Ba2Pt4InSn3 (space group P-4m2, tetragonal) by ML-r2SCAN meta-GGA -> energy of cohesion 4.7 eV atom⁻¹
Li3VS4 (space group P321) by ML-r2SCAN+rVV10 -> energy of cohesion 4.0 eV atom⁻¹
Na2CdSn2S6 (space group Cc, monoclinic) by ML-r2SCAN+rVV10 -> energy of cohesion 3.5 eV atom⁻¹
RbK2IrCl6 (space group R-3, rhombohedral) by ML-r2SCAN+rVV10 -> energy of cohesion 3.5 eV atom⁻¹